Machine-learning estimates, not calculations

crystal; method; remark; work of interfacial separation [J m⁻²]
LuRh₂(100) [Fd-3m]/ZrRu(100) [Pm-3m]; ML-predicted r2SCAN+rVV10; -; 4.69
Pt(111) [Fm-3m]/YRh₂(111) [Fd-3m]; ML-predicted r2SCAN+rVV10; -; 4.61
Fm-3m Ni(111) on P4/nmm SrHBr(001); ML-predicted r2SCAN+rVV10; this method failed a lab check: work of separation; 0.5
LaGa₂(0001) [P6/mmm]/B₁₃C₂(0001) [R-3m]; ML-predicted r2SCAN+rVV10; -; 3.07